# Machine-learning estimates for materials that may not exist (not simulated directly)

| Crystal | Space group | Method | Reflectance (550 nm) [%] |
|---|---|---|---|
| PdTi6S12 | C2/m | ML-r2SCAN meta-GGA | 36.4 |
| BaLaAuSi3 | Fmmm, #69 | ML-r2SCAN meta-GGA | 44.6 |
| TiMoCP | P-3m1, #164 | ML-r2SCAN meta-GGA | 50.0 |
| ScNbNi | C2/m | ML-r2SCAN meta-GGA | 57.1 |
| Sc2Mn2AlSn3 | Cm, #8 | ML-r2SCAN meta-GGA | 51.5 |
| Mg7Ni2Au2 | Imm2, #44 | ML-r2SCAN meta-GGA | 66.3 |
| Y2InBi3 | P-3m1 | ML-r2SCAN meta-GGA | 52.5 |
| Y2RuAuGa4 | Amm2 | ML-r2SCAN meta-GGA | 50.1 |
| HfTi3Zn2SiPd10 | C2/m, #12 | ML-r2SCAN meta-GGA | 51.5 |
| NdRuGa | P4/nmm, #129 | ML-r2SCAN meta-GGA | 49.9 |
| Sc2Pd5Ga | I4mm, #107 | ML-r2SCAN meta-GGA | 51.3 |
| Ta2Ti9Al2Pd8 | P-3, #147 | ML-r2SCAN meta-GGA | 57.2 |
| NiMo3B4 | Amm2 | ML-r2SCAN meta-GGA | 56.1 |
| Ru5GeAs | P4/mmm | ML-r2SCAN meta-GGA | 61.1 |
| MoMn2GaN | P4/mmm, #123 | ML-r2SCAN meta-GGA | 52.2 |
| CaY3Ag4 | P4/mmm, #123 | ML-r2SCAN meta-GGA | 40.0 |